Surrogate-model predictions for known or invented materials (not simulated directly)

When MgCaNBr in R3m is calculated with ML-DFT (r2SCAN), the hole effective mass is 5.2 m_e.

When ZrSi on GaN(0001) is calculated with ML-DFT (r2SCAN), the specific interfacial energy is 0.70 J/m^2.

We ran ML-DFT-PBEsol on Nb4SiB in P4/mcc and found that its rigidity modulus is 136 GPa.

We ran ML-hybrid DFT (HSE06) on BeAl2O4 in Pnma, No. 62 (remark: without LO-TO splitting) and found that its highest-frequency Γ mode without LO–TO splitting is 995 cm^-1.

We ran ML-r²SCAN with HSE06 band edges on Mo3Ge on GaAs(001) (remark: this method failed a lab check) and found that its Schottky barrier to the conduction band is 0.63 eV.

When a-As4Ge43W53 is calculated with ML-r²SCAN+rVV10 (remark: a learned potential made the glass), the formation energy per atom (E_form) is 0.34 eV atom⁻¹.

When Zr4Se3S3 in Cmcm, No. 63 is calculated with ML-DFT (r2SCAN), the free-carrier plasma frequency is 2.61 eV.

When Sc2Ga3N5 in Cmc21, No. 36 is calculated with ML-DFT (r2SCAN), the electron effective mass is 0.64 m_e.

When the (110) surface of CdBeS2 in I-42d is calculated with ML-DFT (r2SCAN), the E_vac − E_VBM is 6.51 eV.

We ran ML-r²SCAN+rVV10 on the (201) face of Sr2CaSbN in P4/mmm, No. 123 (from the bulk band edges) and found that its E_vac − E_VBM is 2.26 eV.

When Ni(001) on cubic perovskite-type KTaO3(110) is calculated with ML-r²SCAN+rVV10 with HSE06 band edges, the Schottky barrier to the conduction band is -0.17 eV.

When the amorphous ZrO2/crystalline CuAu interface is calculated with ML-DFT (r2SCAN) (remark: a learned potential made the glass), the unrelaxed work of adhesion is 0.64 J/m^2.

When a-Ga38Se33Zr29 is calculated with ML-DFT (r2SCAN) (remark: a learned potential made the glass), the static dielectric constant ε_0 is 19.6.

We ran an ML model of the study of adsorption in HSE06 (starting from r²SCAN's structures) on the (110) face of Ni3Ga2 in I4/mmm, No. 139 and found that its hybrid-DFT (HSE06) adsorption energy for *O is 0.67 eV.

When the (10-12) surface of MgPd3Ir2 in P-3m1 is calculated with an ML model of the study of adsorption in HSE06+D4 (starting from r²SCAN's structures), the E_ads of CO (HSE06+D4) is -2.47 eV.

When amorphous Si63B31In6 oxynitride with 56% N is calculated with ML-r²SCAN with HSE06's shift (remark: a learned potential made the glass; this method failed a lab check), the estimated Tauc optical gap is 4.44 eV.

When carbon at the nitrogen position in Ac5Y2Ga3N10 in P1, No. 1 is calculated with ML-r²SCAN with HSE06 band edges (remark: further charges may be stable), the (0/−1) defect level above the top of the valence band is 0.88 eV.

We ran ML-r²SCAN+U on Na2CuO3 in Cmc21, No. 36 and found that its incompressibility is 52 GPa.

When Ba4Al5Ag7 in Pbam, No. 55 is calculated with ML-DFT (r2SCAN), the free-carrier plasma frequency is 2.45 eV.

We ran ML-DFT (r2SCAN) on the (11-24) surface of TaTiB4 in P6/mmm and found that its surface energy is 2.71 J/m^2.

We ran ML-r²SCAN with HSE06 band edges on oxygen at the selenium position in AgCu2PSe4 in I-42m, No. 121 (at the allowed chemical potentials that minimize its formation energy) (remark: further charges may be stable) and found that its defect formation energy at mid-gap is 0.96 eV.

When the (103) surface of BaSr14Ca in P4/mmm is calculated with ML-DFT (r2SCAN), the surface energy is 0.37 J/m^2.

We ran ML-DFT (r2SCAN) on Sn2Ta3Te10 in P42/mnm, No. 136 and found that its estimated VBM–CBM gap is 0.00 eV.

We ran ML-DFT (r2SCAN) on a VIr/β-Ga2O3(100) Schottky junction and found that its specific interfacial energy is 0.99 J/m^2.